Machine-learning estimates, not calculations

- C (Fd-3m), As on C's site next to Se on C's site: ML-DFT-HSE06 (remark: shallow levels aren't counted) transition level above valence band (0/-1) 4.49 eV
- gallium nitride, Re_Ga–Zn_Ga pair: ML-predicted DFT-HSE06 (remark: shallow levels aren't counted) transition level above valence band (0/-1) 3 eV
- 2H-WS2 (P63/mmc), Hf on W's site next to Ta on W's site: surrogate DFT-HSE06 binding energy (positive if they attract) (Fermi level at the valence band's top) -0.03 eV
- zinc telluride, Al_Zn–Y_Zn pair: estimated DFT-HSE06 binding energy (positive if they attract) (Al_Zn(+1) + Y_Zn(+1) → Al_Zn–Y_Zn(+2)) -0.18 eV
- InGaZnO4 (P2/m), Pt migration by the interstitial mechanism, ordered crystalline, charge +4: surrogate DFT-HSE06 migration barrier 2.09 eV
- 4H-silicon carbide, Sb_C–Nᵢ pair: estimated DFT-HSE06 binding energy (positive if they attract) (Sb_C(+1) + N_i(-1) → Sb_C–N_i(0)) 0.54 eV
- alpha-alumina, Y_Al–Kᵢ pair: ML-estimated DFT-HSE06 binding energy (positive if they attract) (between neutral defects) 0.48 eV
- rutile (titanium dioxide), Zr_Ti–v_O pair: estimated DFT-HSE06 binding energy (positive if they attract) (between neutral defects) -0.24 eV